Calculated results with some random noise added

monoclinic HfO2 (P21/c), Ba on Hf's site next to Ti on Hf's site by approximate HSE06 (remark: the host may rearrange around Ba_Hf–Ti_Hf(0); the host may rearrange around Ba_Hf(+1); a lower state of Ba_Hf(+1) may be missing) -> binding energy (Fermi level at the host's own trapped hole's level, energy released on pairing) 0.07 eV